Surrogate-model predictions

ML-r²SCAN+rVV10 gives P-3m1 PtS2(0001) on Pnma SnSe(100) a W_sep of 0.4 J/m^2.

ML-r²SCAN+rVV10 gives W (110) in contact with SnO2 (100) (rutile structure) (remark: this method failed a lab check: a work of adhesion's change between two substrates) a W_sep of 3.36 J/m^2.

ML-r²SCAN+rVV10 predicts that the NbIr3 (100)/ThIr5 (0001) interface has a W_sep of 6.02 J/m^2.

ML-r²SCAN+rVV10 predicts that the InBi (001)/Mo2N (101) interface has a W_sep of 2.2 J/m^2.